Rough figures, taken from calculations and perturbed at random

[approximate DFT (r2SCAN)] bixbyite indium oxide [Ia3̄, #206], migration of the fluorine interstitial, 1- charge state: three-dimensional migration energy = 1.99 eV
[approximate DFT (r2SCAN)] diamond-cubic carbon [Fd3̄m, #227], migration of the cobalt interstitial, 1+ charge state, unpaired electrons: 2: three-dimensional migration energy = 0.53 eV
[approximate hybrid DFT (HSE06)] zinc-blende ZnTe [F4̄3m, #216], migration of the magnesium interstitial, 2+ charge state: three-dimensional migration energy = 0.55 eV
[approximate DFT (r2SCAN)] zinc-blende boron arsenide [F4̄3m, #216], migration of the manganese interstitial, neutral charge state, unpaired electrons: 3: three-dimensional migration energy = 2.12 eV
[approximate DFT (r2SCAN)] fluorite-type calcium fluoride [Fm3̄m, #225], V_{F}-mediated Cl_{F} diffusion, 1+ charge state: three-dimensional migration energy = 0.34 eV
[approximate DFT (r2SCAN)] garnet YAG [Ia3̄d, #230], migration of the antimony interstitial, 1- charge state (remark: In r2SCAN a form with the displaced host atom further from the guest, or the host further rearranged, lies up to 0.4 eV below the lowest compact form; The lowest form's or the saddle's largest moves, in the smaller cell and then in HSE06, add up to over 0.8 Å, so HSE06's value is less sure): three-dimensional migration energy = 0.73 eV
[approximate hybrid DFT (HSE06)] SnO [P4/nmm], W migration by the interstitial mechanism, tetragonal, charge +2, unpaired electrons: 2 (remark: The search reached its limit of time before it had tried every likely hop, so a lower path is likelier than usual; r2SCAN's barrier changed by +0.36 eV from the smaller supercell to the larger, so it may not be converged in the cell's size; If the spin changes on the way, to 0 unpaired electrons, the barrier in r2SCAN could be as low as 2.15 eV; If the spin changes on the way, to 0 unpaired electrons, the barrier in HSE06 could be as low as 2.08 eV): E_mig within the (0 0 1) plane = 2.52 eV
[approximate DFT (r2SCAN)] WC-type tantalum nitride [P6̄m2, #187], migration of the hydrogen interstitial: ΔEm ([0 0 1] direction) = 2.09 eV
[approximate DFT (r2SCAN)] tetragonal zirconia [P4₂/nmc, #137], V_{Zr}-mediated La_{Zr} diffusion, 5- charge state (remark: r2SCAN's barrier changed by -3.96 eV from the smaller supercell to the larger, so it may not be converged in the cell's size; With this defect the whole of the smaller supercell can distort from the tetragonal structure, and fall in r2SCAN by 1.0 eV; The lowest form's or the saddle's largest moves, in the smaller cell and then in HSE06, add up to over 0.8 Å, so HSE06's value is less sure): three-dimensional migration energy = 2.98 eV
[approximate DFT (r2SCAN)] GeO2 [P3121], Ru migration by the interstitial mechanism, α-quartz, charge +1, unpaired electrons: 3: ΔEm ([0 0 1] direction) = 0.03 eV
[approximate DFT (r2SCAN)] bulk 2H-tungsten diselenide [P6₃/mmc, #194], migration of the silver interstitial, 1+ charge state: E_mig within the (0 0 1) plane = 0.49 eV
[approximate DFT (r2SCAN)] fcc gold [Fm3̄m, #225], migration of the hydrogen interstitial: three-dimensional migration energy = 0.29 eV
[approximate hybrid DFT (HSE06)] MgO [Fm-3m], Zn migration by the interstitial mechanism, rock-salt, charge +2: three-dimensional migration energy = 0.78 eV
[approximate DFT (r2SCAN)] Nb [Im-3m], Si migration by the vacancy mechanism, bcc, on Nb's site, paired with a vacancy of Nb: three-dimensional migration energy = 1.03 eV
[approximate DFT (r2SCAN)] zinc-blende boron nitride [F4̄3m, #216], migration of the sulfur interstitial, neutral charge state: three-dimensional migration energy = 4.67 eV
[approximate DFT (r2SCAN)] SiC [F-43m], Pt migration by the interstitial mechanism, 3C, charge 0: three-dimensional migration energy = 2.75 eV
[approximate DFT (r2SCAN)] diamond-cubic germanium [Fd3̄m, #227], migration of the nitrogen interstitial, 1- charge state (remark: At the lowest form or the saddle a carrier is only weakly bound, and spreads over much of the supercell): three-dimensional migration energy = 0.44 eV
[approximate DFT (r2SCAN)] bulk 2H-molybdenum disulfide [P6₃/mmc, #194], migration of the boron interstitial, 1+ charge state: E_mig within the (0 0 1) plane = 0.96 eV
[approximate hybrid DFT (HSE06)] HfZrO4 [Pc], Br migration by the interstitial mechanism, ordered ferroelectric, charge -1 (remark: In r2SCAN a form with the displaced host atom further from the guest, or the host further rearranged, lies up to 0.6 eV below the lowest compact form): ΔEm ([1 0 0] direction) = 0.93 eV
[approximate hybrid DFT (HSE06)] β-gallium oxide [C2/m, #12], migration of the carbon interstitial, 4+ charge state: ΔEm ([0 1 0] direction) = 1.15 eV
[approximate hybrid DFT (HSE06)] rutile tin dioxide [P4₂/mnm, #136], V_{Sn}-mediated Ge_{Sn} diffusion, 4- charge state (remark: r2SCAN's barrier changed by -0.31 eV from the smaller supercell to the larger, so it may not be converged in the cell's size): three-dimensional migration energy = 2.61 eV
[approximate hybrid DFT (HSE06)] zinc-blende gallium arsenide [F4̄3m, #216], V_{As}-mediated Te_{As} diffusion, 2- charge state: three-dimensional migration energy = 3.38 eV
[approximate DFT (r2SCAN)] α-quartz silica [P3₂21, #154], migration of the carbon interstitial, neutral charge state (remark: The r2SCAN search in 72 sites also met a path whose top is at only about 2.5 eV; The lowest form's or the saddle's largest moves, in the smaller cell and then in HSE06, add up to over 0.8 Å, so HSE06's value is less sure): three-dimensional migration energy = 3.14 eV
[approximate DFT (r2SCAN)] zinc-blende gallium phosphide [F4̄3m, #216], migration of the tantalum interstitial, neutral charge state, unpaired electrons: 1 (remark: The search reached its limit of time before it had tried every likely hop, so a lower path is likelier than usual; If the spin changes on the way, to 3 unpaired electrons, the barrier in r2SCAN could be as low as 1.66 eV; If the spin changes on the way, to 3 unpaired electrons, the barrier in HSE06 could be as low as 1.70 eV): three-dimensional migration energy = 2.81 eV